## MgVRu₂(100) in P4/mmm
ML-DFT (r2SCAN) results
surface formation energy: 2.40 J/m²

## Ni₂Pd₃Cu in P4mm, Ni diffusing interstitially, path: the easiest
ML-r²SCAN on a learned potential's paths results
activation energy for migration: 0.34 eV

## CuY₃TeS₄ in P1
ML-DFT (r2SCAN) results
estimated bandgap energy: 1.14 eV

## NbGa3 on CdTe(110)
ML-r²SCAN with HSE06 band edges results
remark: this method failed a lab check
n-type SBH: 0.21 eV